Properties predicted by machine learning for possibly hypothetical materials (not calculations)

ML-DFT-r2SCAN gives a W2B/ZnO (000-1) Schottky junction an interfacial energy per unit area (γ_int) of 1.17 J m⁻².
ML-DFT-r2SCAN gives a RhBi2/GaN (0001) Schottky junction an interfacial energy per unit area (γ_int) of 1.66 J m⁻².
ML-DFT-r2SCAN predicts that a Nb3Sb/GaN (000-1) Schottky junction has an interfacial energy per unit area (γ_int) of 0.72 J m⁻².
ML-DFT-r2SCAN predicts that a Hf2Cu/AlN (0001) Schottky junction has an interfacial energy per unit area (γ_int) of 1.57 J m⁻².